Rough figures, taken from calculations and perturbed at random

compound, space group, system, theory, remark, result
ordered Hf0.5Zr0.5O2, Pc, "missing zirconium atom neighboring the hydrogen interstitial, an ordered alloy", approximate HSE06, the host may rearrange around v_Zr–H_i(+1); the host may rearrange around v_Zr–H_i(0), trap level Et − Ev (+1/0) 1.66 eV
Si, -, substitutional indium neighboring the nickel interstitial, approximate HSE06, -, Eb (positive if bound) for (In_Si-Ni_i)[−1] formed from In_Si[−1] + Ni_i[0] -0.05 eV
GaP, -, gallium–phosphorus divacancy, approximate HSE06, v_Ga can rearrange into a lower defect; v_P can rearrange into a lower defect, Eb (positive if bound) for (V_Ga-V_P)[+1] formed from V_Ga[0] + V_P[+1] 2.25 eV
baddeleyite (ZrO2), -, chlorine-for-oxygen substitution neighboring a missing oxygen atom, approximate HSE06, -, trap level Et − Ev (0/−1) 5.29 eV